Estimates for ideal, clean interfaces

{"compound": "Imm2 Cu2GeTe3(101) on P-3m1 TiTe2(0001)", "method": "ML-r2SCAN+rVV10", "interface separation energy [J m⁻²]": 0.4}
{"compound": "trigonal Sb2Te(0001)/CsCl-type thorium monotelluride (110) junction", "method": "ML-r2SCAN+rVV10", "interface separation energy [J m⁻²]": 1.03}
{"compound": "skutterudite iridium triarsenide (110)/tetragonal Ba2ZnN2(001) junction", "method": "ML-r2SCAN+rVV10", "interface separation energy [J m⁻²]": 1.78}
{"compound": "monoclinic CuAl(001)/tetragonal lead titanate (100) junction", "method": "ML-r2SCAN+rVV10", "remark": "this method failed a lab check: work of separation", "interface separation energy [J m⁻²]": 2.17}
{"compound": "fcc gold(111)/columbite magnesium niobate (010) junction", "method": "ML-r2SCAN+rVV10", "remark": "this method failed a lab check: work of separation", "interface separation energy [J m⁻²]": 0.61}
{"compound": "trigonal SrZn2P2(0001)/rhombohedral thorium(IV) nitride (0001) junction", "method": "ML-r2SCAN+rVV10", "interface separation energy [J m⁻²]": 1.88}
{"compound": "orthorhombic La3TaO7(110)/rhombohedral RbLaS2(10-14) junction", "method": "ML-r2SCAN+rVV10", "interface separation energy [J m⁻²]": 0.69}
{"compound": "rhombohedral RbHoS2(11-20)/rhombohedral RbYS2(11-20) junction", "method": "ML-r2SCAN+rVV10", "interface separation energy [J m⁻²]": 0.56}
{"compound": "hexagonal technetium(10-10)/orthorhombic Bi2GeO5(100) junction", "method": "ML-r2SCAN+rVV10", "remark": "this method failed a lab check: work of separation", "interface separation energy [J m⁻²]": 2.47}
{"compound": "cubic SrHg(100)/hexagonal niobium gallium carbide (0001) junction", "method": "ML-r2SCAN+rVV10", "interface separation energy [J m⁻²]": 2.67}
{"compound": "bcc radium(100)/cubic zinc sulfide (110) junction", "method": "ML-r2SCAN+rVV10", "remark": "this method failed a lab check: work of separation", "interface separation energy [J m⁻²]": 0.7}
{"compound": "P4/mmm BaNb7O9(001) on P6/mmm TaB2(10-11)", "method": "ML-r2SCAN+rVV10", "interface separation energy [J m⁻²]": 1.33}